Estimates, from a fitted model

# ML-estimated bandgap [eV]; ML-estimated melting temperature T_m [K]; ML-estimated static dielectric constant ε_s; ML-estimated Debye temperature θ_D [kelvin]
Co2WCl2O3, 2.74 1253 8.2 257
InAsS, 1.23 1053 18.6 249
YbVCu0.16O3.84, 3.03 1920 15.8 424
Na0.8Cs0.2GaSe2, 2.70 1038 10.1 186
CdBiO0.12Se1.88I, 1.39 945 38.6 149
K6Li3Y3AlBr21, 5.20 788 7.7 162
Sr6V3PtCl3O13, 2.42 1591 8.9 313
Cu3Ta2InS11, 1.64 1112 9.0 228
Ce2ZnS4, 2.31 1840 14.4 280
Dy3AgGeS7, 2.51 1497 14.9 278
Ba2SO5, 5.49 1530 10.3 295
Ba2NiW0.99Re0.01O6 (Fm-3m, no. 225), 3.13 2232 16.6 403
Cd0.06Mg0.94S (Fm-3m, no. 225), 4.88 1887 16.0 506
Rb4Fe3SnI11.52Br0.48, 1.86 715 8.8 117
GaAgTeSe, 1.44 1044 10.5 187
Ca3Ga2Sb4, 0.58 1234 20.7 235
ZnPr2Se4, 1.84 1571 16.7 233
Cu1.95Zn0.98Cd0.02Sn0.37Si0.64Se4, 1.57 1190 10.8 258
NaSnSb, 0.38 793 20.0 190
Ti1.5CuGe0.5S4, 0.48 1291 23.0 349
Rb3Ga2.3La0.7Si7S20, 3.61 1139 8.4 256
BiSH, 1.09 644 24.8 165
ZrSiCuO5, 3.29 1918 10.8 527
Cu3Ba2In3S8 (F-43m, no. 216), 2.14 1223 11.9 253
ZnSe0.96O0.04, 2.51 1673 9.2 274
Na1.71Rb0.09Se, 2.47 1208 8.0 252
RbSiBiTe4, 0.90 826 21.6 133
LiSc(SeO3)2, 5.52 1087 9.1 351
Ag1.25Ba0.75HgGeTe4, 0.73 939 21.2 146
W2OBr2, 1.75 1111 8.9 155
NaSnAsSe4, 1.69 715 18.8 164
V0.2Ta0.8RuO4, 0.96 1770 31.1 483